Surrogate-model predictions

Task: estimate the surrogate HSE06 result for the Si_O-N_i pair in monoclinic ZrO2 (P21/c).
Answer: binding energy (positive if they attract) (Si_O(+6) + N_i(+1) → Si_O–N_i(+7)) -0.02 eV

Q: What does surrogate HSE06 give for the 1NN complex of Ag on the Hf sublattice with the C-on-Hf substitution in baddeleyite-type HfO2?
A: The binding energy (positive if they attract) (Ag_Hf(-3) + C_Hf(0) → Ag_Hf–C_Hf(-3)) is 1.07 eV.

Task: estimate the ML-estimated HSE06 result for a complex of Ag at a Si site and Zn replacing a Si atom in sinoite (Si2N2O).
Answer: binding energy of the complex formed via Ag_Si(-3) + Zn_Si(-2) → Ag_Si–Zn_Si(-5) -2.34 eV

Task: estimate the surrogate HSE06 result for the Sr_Ga-N_i pair in wurtzite GaN.
Answer: energy released by the reaction Sr_Ga(-1) + N_i(+1) → Sr_Ga–N_i(0) 0.8 eV

Task: estimate the estimated HSE06 result for the nearest-neighbour configuration of Ag substituting for Si and B at a site normally held by Si in 3C-SiC.
Answer: binding energy (positive if they attract) (Ag_Si(+1) + B_Si(0) → Ag_Si–B_Si(+1)) 0.85 eV

Q: What does ML-predicted HSE06 give for the 1NN complex of La at a site normally held by Al with As at a site normally held by N in wurtzite AlN (P63mc)?
A: The binding energy (positive if they attract) (As_N(+3) + La_Al(+1) → As_N–La_Al(+4)) is 1.14 eV.

Q: What does surrogate HSE06 give for Si in place of one Ga atom next to a Si_Ga substitution in β-Ga2O3?
A: The binding energy when E_F lies at mid-gap is -0.3 eV.

Task: estimate the ML-estimated HSE06 result for a nearest-neighbor pair of an O_i interstitial and I at an O site in α-quartz SiO2 (P3221).
Answer: binding energy (positive if they attract) (I_O(+1) + O_i(0) → I_O–O_i(+1)) 2.3 eV

Q: What does surrogate HSE06 give for a complex of Pt substituting for Si and a Ni interstitial in silicon?
A: The binding energy (positive if they attract) (Pt_Si(-1) + Ni_i(0) → Pt_Si–Ni_i(-1)) is 0.55 eV.

Task: estimate the ML-estimated HSE06 result for C on Zn's site next to Li on Zn's site in wurtzite ZnO.
Answer: binding energy associated with C_Zn(+2) + Li_Zn(-1) → C_Zn–Li_Zn(+1) 1.33 eV

Q: What does ML-estimated HSE06 give for a complex of a single Sc atom replacing In and Al on the Ga sublattice at nearest-neighbour separation in crystalline InGaZnO4, with Ga and Zn ordered in rows?
A: The binding energy (positive if they attract) (Al_Ga(0) + Sc_In(0) → Al_Ga–Sc_In(0)) is 0.01 eV.

Q: What does surrogate HSE06 give for a nearest-neighbor pair of interstitial sodium and an In_B substitution in bulk hexagonal BN?
A: The defect-pair binding energy for In_B(0) + Na_i(+1) → In_B–Na_i(+1) is 0.71 eV.

Task: estimate the surrogate HSE06 result for the Mg_W-Ti_W pair in 2H-WSe2.
Answer: binding energy evaluated at mid-gap 0.08 eV